Output of a DFT surrogate for possibly hypothetical materials.

Ag4Ba2Sb3Si (space group P-4m2, tetragonal) was studied in ML-r²SCAN+rVV10, where its Drude plasma energy (maximum over directions) equals 3.48 eV. Within ML-r2SCAN meta-GGA, Hf6Mn3Ge2Rh (space group Imma) is found to have a Drude plasma energy (maximum over directions) of 2.23 eV. AlPdRuSc (space group P4mm, tetragonal) was studied in ML-r2SCAN meta-GGA, where its Drude plasma energy (maximum over directions) equals 3.85 eV. Within ML-r2SCAN meta-GGA, CaIn2Ni8Y (space group P-6m2, hexagonal) is found to have a Drude plasma energy (maximum over directions) of 3.50 eV. Se5TeTl4 (space group I4/m, tetragonal) was studied in ML-r2SCAN meta-GGA, where its Drude plasma energy (maximum over directions) equals 3.69 eV. Ge2Nb4SZn (space group P-6m2, hexagonal) was studied in ML-r2SCAN meta-GGA, where its Drude plasma energy (maximum over directions) equals 2.79 eV. Within ML-r2SCAN meta-GGA, AlAu3Cu4NbNi (space group P21/m, monoclinic) is found to have a Drude plasma energy (maximum over directions) of 4.37 eV. Within ML-r²SCAN+rVV10, Cd2La3Sb6 (space group C2/m, monoclinic) is found to have a Drude plasma energy (maximum over directions) of 4.60 eV. Within ML-r2SCAN meta-GGA, Ru3YZr2 (space group P-3m1, trigonal) is found to have a Drude plasma energy (maximum over directions) of 5.05 eV. PtIn14Sn (space group P4/mmm) was studied in ML-r2SCAN meta-GGA, where its Drude plasma energy (maximum over directions) equals 7.40 eV. Ag3La8Ru2 (space group C2/m, monoclinic) was studied in ML-r2SCAN meta-GGA, where its Drude plasma energy (maximum over directions) equals 2.28 eV. Within ML-r2SCAN meta-GGA, Ag4F10Se (space group I4/m, tetragonal) is found to have a Drude plasma energy (maximum over directions) of 0.86 eV. La3OsPd7 (space group Amm2, orthorhombic) was studied in ML-r2SCAN meta-GGA, where its Drude plasma energy (maximum over directions) equals 2.69 eV. Within ML-r2SCAN meta-GGA, N3ScTi5 (space group C2/m, monoclinic) is found to have a Drude plasma energy (maximum over directions) of 3.71 eV. Al3CuRu2 (space group Cmmm, orthorhombic) was studied in ML-r2SCAN meta-GGA, where its Drude plasma energy (maximum over directions) equals 4.91 eV. ZrFe5Ni6 (space group P-31c) was studied in ML-r2SCAN meta-GGA, where its Drude plasma energy (maximum over directions) equals 4.02 eV.